The following values are all machine-learning estimates of the named functional's results, rather than calculations or measurements. Some random noise has been added.

System: Se occupying one O site and Al at an interstitial site on neighbouring sites in Hf0.5Zr0.5O2 in hafnia's polar orthorhombic form, with Hf and Zr in alternate (001) planes; functional: ML-estimated HSE06; defect binding energy (pair and separate parts all uncharged, positive means bound): 0.1 eV.
The ML-estimated HSE06 number for the binding energy of the centre in monolayer MoS2 resulting from the capture of an added B atom on top of the layer by a vacant Mo site (remark: all defects neutral) is about 4.6 eV.
ML-estimated HSE06 predicts the binding energy (neutral pair relative to its separate neutral parts, positive if bound) for a single O interstitial next to one Y atom in place of a host Ga atom in wurtzite GaN to be 0.74 eV.
What does ML-estimated HSE06 give for the binding energy (neutral pair relative to its separate neutral parts, positive if bound) of Hf at an interstitial site in the first coordination shell of Mg at a site normally held by Ti in anatase TiO2? 5.08 eV.
